Estimated by a model fitted to DFT

* P6/mmm AlB₂ (0001)/R-3c LaAlO₃ (10-14): estimated r²SCAN+rVV10 (remark: this method failed a lab check: work of separation) work of separation 1.71 J/m²
* Pm-3m FeRh (110)/Fm-3m Au (111): estimated r²SCAN+rVV10 work of separation 3.01 J/m²
* Cmcm CaAg(111) on Fm-3m Au(100): estimated r²SCAN+rVV10 work of separation 2.54 J/m²
* Pm-3m RuAl (100)/I-42d ZnSnAs₂ (100): estimated r²SCAN+rVV10 (remark: this method failed a lab check: work of separation) work of separation 4.09 J/m²
* I4/mcm Zr₂Si (101)/Pm-3m ThTe (110): estimated r²SCAN+rVV10 work of separation 2.2 J/m²
* C2/m TaTe₂ (20-1)/P2₁/c MoO₂ (010): estimated r²SCAN+rVV10 work of separation 0.38 J/m²
* P63/mmc Ho(0001) on P63mc ZnO(0001)A: estimated r²SCAN+rVV10 (remark: this method failed a lab check: work of separation) work of separation 4.02 J/m²
* I4/m Ti₄O₅ (001)/Pm-3m KHgF₃ (100): estimated r²SCAN+rVV10 (remark: this method failed a lab check: work of separation) work of separation 3.71 J/m²
* Zn (0001) on Ta-terminated Ta₂N (10−11): estimated r²SCAN+rVV10 (remark: this method has passed no lab check, and failed one on pairs that react) work of separation 3.43 J/m²
* Fm-3m GeTe(111) on Pmn21 Ag3PS4(010): estimated r²SCAN+rVV10 work of separation 0.4 J/m²
* P-3m1 HfTe₂ (0001)/Pnnm CrB₄ (001): estimated r²SCAN+rVV10 work of separation 0.95 J/m²
* P6₃/mmc Pm (0001)/Fm-3m MgO (100): estimated r²SCAN+rVV10 (remark: this method failed a lab check: work of separation) work of separation 0.8 J/m²
* Im-3m Na (100)/Fm-3m Ag (111): estimated r²SCAN+rVV10 work of separation 1.03 J/m²
* I4/mmm Cs₂HgO₂ (001)/P-3m1 TiS₂ (0001): estimated r²SCAN+rVV10 work of separation 0.36 J/m²
* Hf (0001) on Sc-terminated ScB₂ (0001): estimated r²SCAN+rVV10 (remark: this method has passed no lab check, and failed one on pairs that react) work of separation 3.16 J/m²
* I-42d CuGaSe₂ (110)/R-3m TlErS₂ (0001): estimated r²SCAN+rVV10 work of separation 0.19 J/m²
* Fm-3m Pt(100) on Pm-3m HoTl(110): estimated r²SCAN+rVV10 work of separation 4.59 J/m²
* Pm-3n Nb3Te(100) on Fm-3m ScSe(100): estimated r²SCAN+rVV10 work of separation 1.76 J/m²
* P6₃/mcm Hf₅Si₃ (0001)/Pnma BaSi₂O₅ (100): estimated r²SCAN+rVV10 (remark: this method failed a lab check: work of separation) work of separation 1.26 J/m²
* Fm-3m SrO (100)/C2/m ZnV₂O₆ (001): estimated r²SCAN+rVV10 work of separation 0.75 J/m²
* R-3m PtCoO₂ (0001)/Pnnm CaBr₂ (110): estimated r²SCAN+rVV10 (remark: this method failed a lab check: work of separation) work of separation 1.29 J/m²
* P6₃/mcm Zr₅Ge₃ (10-10)/P-4m2 AlInAs₂ (112) [zincblende (110)]: estimated r²SCAN+rVV10 (remark: this method failed a lab check: work of separation) work of separation 2.45 J/m²
* P63/mmc Ru(0001) on Fm-3m PbF2(111): estimated r²SCAN+rVV10 (remark: this method failed a lab check: work of separation) work of separation 0.89 J/m²
* P6₃/mmc Sr (10-10)/P6₃/mmc Er (10-10): estimated r²SCAN+rVV10 work of separation 1.32 J/m²
* I-42d CaGeN₂ (101)/R-3c LaAlO₃ (0001): estimated r²SCAN+rVV10 work of separation 1.96 J/m²
* Pnma MoGe₂ (001)/P-62m CaAgP (10-10): estimated r²SCAN+rVV10 (remark: this method failed a lab check: work of separation) work of separation 2.17 J/m²
* F-43m GaAs(111)A on R-3m MgAl2Se4(0001): estimated r²SCAN+rVV10 work of separation 0.33 J/m²
* I4/mcm CuAl₂ (211)/F-43m GaSb (110): estimated r²SCAN+rVV10 (remark: this method failed a lab check: work of separation) work of separation 1.15 J/m²
* Pm-3m VIr₃ (110)/P6₃/mmc AuSn (10-11): estimated r²SCAN+rVV10 work of separation 3.43 J/m²
* P4/mmm Ba₂Nb₅O₉ (001)/Cmcm DyCl₃ (001): estimated r²SCAN+rVV10 (remark: this method failed a lab check: work of separation) work of separation 0.94 J/m²
* Fm-3m Al (111)/P2₁3 OsSi (100): estimated r²SCAN+rVV10 (remark: this method failed a lab check: work of separation) work of separation 3.72 J/m²
* P3₁21 GaAsO₄ (0001)/R-3c Ga₂O₃ (0001): estimated r²SCAN+rVV10 work of separation 2.41 J/m²